MgRaP4O12 (Cmm2), Mg-site vacancy, optimal growth conditions for forming the defect | ML-r²SCAN with HSE06 band edges (remark: further charges may be stable) | formation energy with the Fermi level at midgap 0.64 eV
In2ZnCu2S5 (Cm), Cd substituting for In | an ML model of the study of a defect (r²SCAN, against HSE06's band edges) (remark: further charges may be stable) | defect formation energy at mid-gap under the most favorable growth conditions 0.04 eV
In4As3P (P-43m), Mg on In's site, in the growth that favours it most | ML-r²SCAN+rVV10 with HSE06 band edges (remark: further charges may be stable) | formation energy with the Fermi level at midgap 0.64 eV
Er2MgSe4 (Fd-3m), S on Se's site, in the growth that favours it most | ML-r²SCAN+rVV10 with HSE06 band edges (remark: further charges may be stable) | formation energy with the Fermi level at midgap 0.27 eV
scandium oxychloride (P4/nmm), S substituting for Cl, optimal growth conditions for forming the defect | ML-r²SCAN with HSE06 band edges (remark: further charges may be stable) | formation energy with the Fermi level at midgap 1.09 eV
ZnGeS3 (R3c), Al substituting for Zn, optimal growth conditions for forming the defect | ML-r²SCAN with HSE06 band edges (remark: further charges may be stable) | formation energy with the Fermi level at midgap -0.16 eV
Gd2O6Se (C2/c), P substituting for Se, optimal growth conditions for forming the defect | ML-r²SCAN with HSE06 band edges (remark: further charges may be stable) | formation energy with the Fermi level at midgap 0.07 eV
Sc4N2Se3 (C2/c), Zr substituting for Sc, optimal growth conditions for forming the defect | ML-r²SCAN+rVV10 with HSE06 band edges (remark: further charges may be stable) | formation energy with the Fermi level at midgap -0.31 eV
RbSbTe2 (R-3m), Rb-site vacancy, optimal growth conditions for forming the defect | ML-r²SCAN+rVV10 with HSE06 band edges (remark: further charges may be stable) | formation energy with the Fermi level at midgap 0.11 eV
BeCu2SiS4 (I-42m), Al substituting for Si, optimal growth conditions for forming the defect | ML-r²SCAN with HSE06 band edges (remark: further charges may be stable) | formation energy with the Fermi level at midgap -0.19 eV
BaSr3Ti4O12 (I4mm), interstitial Zn | an ML model of the study of a defect (r²SCAN, against HSE06's band edges) (remark: further charges may be stable) | defect formation energy at mid-gap under the most favorable growth conditions 1.82 eV
CdSe (P63mc), interstitial Be | an ML model of the study of a defect (r²SCAN, against HSE06's band edges) (remark: further charges may be stable) | defect formation energy at mid-gap under the most favorable growth conditions 0.78 eV
magnesium boron nitride (P6_3/mmc), In substituting for Mg, optimal growth conditions for forming the defect | ML-r²SCAN with HSE06 band edges (remark: further charges may be stable) | formation energy with the Fermi level at midgap 0.49 eV
SnHgAg2Te4 (I-42m), Sn on the Ag site, optimal growth conditions for forming the defect | ML-r²SCAN with HSE06 band edges (remark: further charges may be stable) | formation energy with the Fermi level at midgap 0.75 eV
Si3Se2N2O (Cm), Cl substituting for O, optimal growth conditions for forming the defect | ML-r²SCAN with HSE06 band edges (remark: further charges may be stable) | formation energy with the Fermi level at midgap 2.16 eV
BiCaSr2P (P2_1), Ca on the Sr site, optimal growth conditions for forming the defect | ML-r²SCAN+rVV10 with HSE06 band edges (remark: further charges may be stable) | formation energy with the Fermi level at midgap 0.25 eV
Al2Ru (Fddd), Be substituting for Al, optimal growth conditions for forming the defect | ML-r²SCAN with HSE06 band edges (remark: further charges may be stable) | formation energy with the Fermi level at midgap 0.01 eV
zinc diphosphide (Pna2_1), As substituting for P, optimal growth conditions for forming the defect | ML-r²SCAN with HSE06 band edges (remark: further charges may be stable) | formation energy with the Fermi level at midgap 0.08 eV
BaTe4O9 (C2/c), P substituting for O, optimal growth conditions for forming the defect | ML-r²SCAN with HSE06 band edges (remark: further charges may be stable) | formation energy with the Fermi level at midgap 6.05 eV
TlDyTe4S2 (R-3), Te-site vacancy, optimal growth conditions for forming the defect | ML-r²SCAN with HSE06 band edges (remark: further charges may be stable) | formation energy with the Fermi level at midgap 0.63 eV
NbCu2CsO4 (I4/mcm), W substituting for Nb | an ML model of the study of a defect (r²SCAN, against HSE06's band edges, with one trapped carrier's self-interaction removed) (remark: further charges may be stable) | defect formation energy at mid-gap under the most favorable growth conditions 0.94 eV
ZrOS (P213), Er on Zr's site, in the growth that favours it most | ML-r²SCAN with HSE06 band edges (remark: further charges may be stable) | formation energy with the Fermi level at midgap 0.32 eV
gallium oxide (C2/m), Cu substituting for Ga, optimal growth conditions for forming the defect | ML-r²SCAN with HSE06 band edges (remark: further charges may be stable) | formation energy with the Fermi level at midgap 1.06 eV
HfGe2O6 (C2/c), Al substituting for Hf, optimal growth conditions for forming the defect | ML-r²SCAN with HSE06 band edges (remark: further charges may be stable) | formation energy with the Fermi level at midgap 0.90 eV
ordered Sn0.25Si0.75 (C2), B substituting for Si | an ML model of the study of a defect (r²SCAN, against HSE06's band edges) (remark: further charges may be stable) | defect formation energy at mid-gap under the most favorable growth conditions 0.97 eV
Sb2Te3 (R-3m), Se on Sb's site | an ML model of the study of a defect (r²SCAN+rVV10, against HSE06's band edges) (remark: further charges may be stable) | defect formation energy at mid-gap under the most favorable growth conditions 0.77 eV
Nd2Rb2B3SbO11 (P2_1/c), Sb-site vacancy, optimal growth conditions for forming the defect | ML-r²SCAN with HSE06 band edges (remark: further charges may be stable) | formation energy with the Fermi level at midgap 5.04 eV
AsCuO2 (Pnma), As interstitial, optimal growth conditions for forming the defect | ML-r²SCAN+rVV10 with HSE06 band edges (remark: further charges may be stable) | formation energy with the Fermi level at midgap 3.67 eV
InPS4 (I-4), P on the In site, optimal growth conditions for forming the defect | ML-r²SCAN+rVV10 with HSE06 band edges (remark: further charges may be stable) | formation energy with the Fermi level at midgap 1.24 eV
Sb6As4Se10S5 (C2/m), S vacancy, in the growth that favours it most | ML-r²SCAN+rVV10 with HSE06 band edges (remark: further charges may be stable) | formation energy with the Fermi level at midgap 0.77 eV
Al2Cu2TeS3 (C2), interstitial Se atom | an ML model of the study of a defect (r²SCAN, against HSE06's band edges) (remark: further charges may be stable) | defect formation energy at mid-gap under the most favorable growth conditions 2.79 eV
Hg2Cd3Be10S15 (Pm), Te substituting for S | an ML model of the study of a defect (r²SCAN, against HSE06's band edges) (remark: further charges may be stable) | defect formation energy at mid-gap under the most favorable growth conditions 0.96 eV